A fitted model's guesses for known or invented materials:

Rh2ZnIn [Fm-3m]; ML-PBEsol; shear modulus 81 GPa
amorphous P0.9Ga0.1O2.4 on Ge; ML-r2SCAN with hybrid band edges (remark: a learned potential made the glass; this method failed a lab check); electron barrier 4.49 eV
R-3 CaMgC2O6(10-14) on F-43m InP(110), fit 2; ML-r2SCAN+rVV10 with HSE06 band edges; valence offset (film less substrate) -3.08 eV
junction between PbZrₓSn₁₋ₓO₃ (x = 0.25) and NaTaO₃, coherently strained to (001)-oriented PbZr₀.₂₅Sn₀.₇₅O₃; an ML model of a dielectric-dependent hybrid + SOC (remark: this method failed a lab check); hole barrier from the first layer into the second 0.50 eV
La₂YAu₂ [P4/mbm, tetragonal]; ML-r2SCAN; predicted band gap 0.00 eV
La₈Ni₂Ir [C2/m, monoclinic]; ML-r2SCAN; shear modulus 12.4 GPa
Ag2CuO4 [P-1]; ML-r2SCAN+U; bulk modulus 69 GPa
BaTi4O9 [Pmmn], La on Ba's site; ML-HSE06 (remark: further charges may be stable); transition level above valence band (+1/0) 3.90 eV
amorphous As₄Ge₃₃Sb₆Te₅₇; ML-r2SCAN+D3 (remark: a learned potential made the glass); predicted gap without tail states 0.93 eV
CaSrGaTaO6 [F-43m]; ML-PBE0; static dielectric constant 36.9
1L SnSe₂/MoSi₂(110) interface; ML-r2SCAN+rVV10 with HSE06 band edges (remark: this method failed a lab check); electron barrier 0.10 eV
Ta₄Ti₂Ge₉ [Pmmn, orthorhombic], (110) facet; ML-r2SCAN+rVV10; surface energy 1.73 J/m2